These notes report only estimates from a machine-learned model of what the named methods would give, not calculations or measurements. Some random noise has been added.

The predicted pair stabilization energy (energy saved by combining two neutral defects into a neutral complex) for a complex of one F atom in an interstitial position and substitutional Ag on the Al site at nearest-neighbour separation in θ-Al2O3, using ML-estimated HSE06, is about 1.0 eV.
We consider HfSiO4 with Zn on the Hf sublattice sitting right next to the As-on-O substitution, for which the ML-estimated HSE06 pair binding energy (energy of the isolated neutral defects minus that of the neutral pair) is 4.6 eV.
The ML-estimated HSE06 prediction for the complex binding energy (sum of the two neutral formation energies minus that of the neutral pair) of the Se monovacancy next to the Pt-on-Mo substitution in monolayer MoSe2 is 2.02 eV.
Here the neutral binding energy (referenced to the two isolated neutral defects, positive if pairing is favoured) for a pair of adjacent defects in zinc-blende BAs comprising the Ni interstitial and Sb on the As sublattice is given by ML-estimated HSE06 as 0.5 eV.
The entry for the nearest-neighbour configuration of the Bi_O substitutional defect and the F interstitial in rock-salt MgO records the ML-estimated HSE06 pair binding strength (energy by which the neutral pair lies below its separate neutral constituents) as 1.1 eV.
